{"compound": "amorphous (HfO2)0.82(MgO)0.18", "method": "ML-r2SCAN+rVV10", "remark": "a learned potential made the glass", "elastic modulus [GPa]": 149}
{"compound": "AlAs4CuGeSn", "space_group": "I-4", "system": "(001)-oriented surface", "method": "ML-DFT-r2SCAN", "surface energy γ [J/m²]": 0.78}